These calculated values have been blurred a little, so none is exact

When a Ti_Hf substitution beside F on the O site in zircon-type HfSiO4 is calculated with approximate HSE06, the ε(-1/-3) − E_V is 6.48 eV.
When a complex of Al replacing a Si atom and an Al_Si substitution in diamond cubic Si (Fd-3m) is calculated with approximate HSE06, the 0/-1 level relative to the VBM is 0.56 eV.
We ran approximate HSE06 on a sulfur vacancy paired with an extra, interstitial hydrogen atom in zinc-blende ZnS and found that its +1/-1 level relative to the VBM is 2.58 eV.
When the In-on-Sn substitution as a nearest neighbour of N at a site normally held by O in tetragonal rutile SnO2 is calculated with approximate HSE06, the ε(+3/-1) − E_V is 1.01 eV.
When the V_Ge-V_Ge pair in diamond-cubic Ge (Fd-3m) is calculated with approximate HSE06, the transition level above valence band (-2/-3) is -0.04 eV.
We ran approximate HSE06 on the Al_C-Sn_C complex in cubic diamond (C) and found that its 0/-1 thermodynamic level (from VBM) is 3.34 eV.
When a nearest-neighbor pair of Ti substituting for Hf and a N atom occupying an O site in polar orthorhombic HfO2 (Pca21) is calculated with approximate HSE06, the transition level above valence band (+3/+1) is 2.14 eV.
We ran approximate HSE06 on C on the O site paired with C on the O site in bixbyite In2O3 (Ia-3) (remark: a level of C_O–C_O may be missing) and found that its ε(+4/+2) − E_V is 1.17 eV.
We ran approximate HSE06 on W on Mo's site next to interstitial H in 2H-MoS2 and found that its transition level above valence band (+1/0) is 1.1 eV.
When F on O's site next to Mg on Hf's site in HfZrO4 (Pc) (an ordered alloy) is calculated with approximate HSE06 (remark: the host may rearrange around F_O–Mg_Hf(+1)), the location of ε(+1/-1) above the valence band edge is 0.54 eV.
When hafnium substituting for silicon next to silicon replacing a nitrogen atom in β-Si3N4 (P63/m) is calculated with approximate HSE06 (remark: Hf_Si–Si_N(+3) may not be converged), the transition level above valence band (+3/+1) is 0.88 eV.
We ran approximate HSE06 on P occupying one Te site paired with a vacant Cd site at nearest-neighbour distance in zinc-blende CdTe (F-43m) (remark: P_Te–v_Cd(+3) can rearrange into a lower defect; the host may rearrange around P_Te–v_Cd(+1); P_Te–v_Cd can rearrange into a lower defect) and found that its transition level above valence band (+3/+1) is 0.32 eV.